Values estimated by a neural network (not first-principles results)

Calculations on the molybdenum ditelluride (0001) [P6₃/mmc]/Ba₃As₂O₈ (011̄2) [R3̄m] heterojunction with ML-r²SCAN+rVV10 with HSE06 band edges yield a ΔEv (MoTe₂ relative to Ba₃As₂O₈) of 2.33 eV.